Surrogate-model predictions

## monoclinic HfO2 (space group P21/c), N on O's site next to Te on O's site
ML-predicted DFT-HSE06 results
remark: shallow levels aren't counted
(−1/+1) level relative to the valence band maximum: 2.82 eV

## α-quartz SiO2, Sr substitutional on Si neighboring a Sc substitutional on Si
surrogate DFT-HSE06 results
pair binding energy for Sc_Si^{0} + Sr_Si^{0} ⇌ (Sc_Si-Sr_Si)^{0} (> 0 is attractive): 2.09 eV

## monoclinic Ga2O3, Se substitutional on O neighboring a Mo substitutional on Ga
ML-DFT-HSE06 results
remark: shallow levels aren't counted
(0/+1) level relative to the valence band maximum: 3.08 eV

## In2O3 (space group Ia-3), Al migration by the interstitial mechanism, bixbyite, charge +1
ML-predicted DFT-HSE06 results
migration barrier: 1.27 eV

## TiO2 (space group I4_1/amd, #141), Al hopping between interstitial positions, anatase, q = +1
surrogate DFT-r2SCAN results
migration barrier: 1.37 eV

## diamond-cubic Ge (space group Fd-3m), Bi on Ge's site next to interstitial Co
ML-estimated DFT-HSE06 results
remark: shallow levels aren't counted
(0/+2) level relative to the valence band maximum: 0.63 eV

## GaN, Hf substitutional on Ga neighboring an Ag substitutional on Ga
ML-DFT-HSE06 results
pair binding energy for Fermi level at the valence band maximum (> 0 is attractive): 0.01 eV

## 4H-SiC (space group P6_3mc, #186), Zn substitutional on C neighboring a Be substitutional on Si
ML-estimated DFT-HSE06 results
pair binding energy for neutral defects (> 0 is attractive): 3.21 eV